crystal  symmetry  case  theory  migration barrier [eV]
MgZn3Se4  P-43m  Mg migration by the interstitial mechanism, charge: 2, path: the easiest  ML-r²SCAN on a learned potential's paths  0.78
triclinic Tl₂Cr₂O₇ (thallium(I) dichromate)  P-1  thallium vacancy (v_Tl) diffusion, ion charge: 1, path: the easiest  ML-r²SCAN on a learned potential's paths  0.51
rhombohedral CoTiO₃ (cobalt metatitanate)  R3c  titanium vacancy (v_Ti) diffusion, ion charge: 2, path: the easiest  ML-r²SCAN on a learned potential's paths  2.39
orthorhombic ScLuAs₂O₈  Cmm2  oxygen vacancy (v_O) diffusion, ion charge: -2, path: the easiest  ML-HSE06 on a learned potential's paths  0.91
triclinic Te₂Si  P-1  tellurium vacancy (v_Te) diffusion, ion charge: 2, path: the easiest  ML-r²SCAN on a learned potential's paths  0.70
monoclinic NiV₂O₆ (nickel(II) metavanadate)  C2/m  nickel interstitial migration, ion charge: 2, path: the easiest  ML-HSE06 on a learned potential's paths  0.96
TaCrB2  R3  Cr migration by the interstitial mechanism, path: the easiest  ML-r²SCAN on a learned potential's paths  0.97
PbSn7O16  Cmmm  Pb migration by the vacancy mechanism, charge: 2, path: the easiest  ML-HSE06 on a learned potential's paths  2.64
tetragonal SnCa₄O₅  P4/n  oxygen vacancy (v_O) diffusion, ion charge: -2, path: the easiest  ML-r²SCAN on a learned potential's paths  1.24
La  Fm-3m  La migration by the vacancy mechanism, path: the easiest  ML-r²SCAN on a learned potential's paths  0.35
olivine-type ZnEr₂S₄  -  erbium vacancy (v_Er) diffusion, ion charge: 1, path: the easiest  ML-r²SCAN+rVV10 on a learned potential's paths  1.45
tetragonal Co₂MnO₄ (manganese cobaltite)  P4₁22  oxygen vacancy (v_O) diffusion, ion charge: -2, path: the easiest  ML-HSE06 on a learned potential's paths  1.03
cubic Rh₂MgS₄  Fd-3m  sulfur vacancy (v_S) diffusion, path: the easiest  ML-r²SCAN on a learned potential's paths  1.23
Hf2InAl  P63/mmc  Al migration by the vacancy mechanism, path: the easiest  ML-r²SCAN on a learned potential's paths  1.47
rhombohedral GdLa₃O₆  R-3  oxygen interstitial migration, ion charge: -2, path: the easiest  ML-r²SCAN on a learned potential's paths  1.12
TiIn  Cmcm  In migration by the vacancy mechanism, path: the easiest  ML-r²SCAN on a learned potential's paths  0.54